Predictions of a model fitted to DFT (not simulated directly)

When a (0001)-oriented surface of Zn$_3$NiSc$_2$ (space group #166) is calculated with ML-r2SCAN, the E$_{surf}$ is 1.57 J m-2.